Surrogate-model predictions

1. V3Sn(100)/TaS2(0001) stack: ML-r²SCAN+rVV10 work of separation 2.26 J/m²
2. P63/mmc WB2(0001) on P-421m BaS3(100): ML-r²SCAN+rVV10 (remark: this method failed a lab check: work of separation) work of separation 4.17 J/m²
3. Ti(0001) on SrO(110) (rock salt structure): ML-r²SCAN+rVV10 (remark: this method failed a lab check: a work of adhesion's change between two substrates) work of separation 2.28 J/m²
4. KHgF3(110)/YNiBi(100) stack: ML-r²SCAN+rVV10 work of separation 2.81 J/m²